# A fitted model's guesses for materials that may not exist (not first-principles results)

We ran ML-r2SCAN+rVV10 on orthorhombic (CH4)(C3) in Pmna and found that its effective hole mass is 2.21 mₑ.
We ran ML-r2SCAN+rVV10 on monoclinic K2ReI2F4 in C2/m and found that its predicted Eg is 1.94 eV.
When orthorhombic Ti12In3Bi intermetallic in Pmmm is calculated with ML-r2SCAN, the plasma frequency is 2.12 eV.
When amorphous In35Sb18Se47 is calculated with ML-r2SCAN+rVV10 (remark: a learned potential made the glass), the E is 33.0 GPa.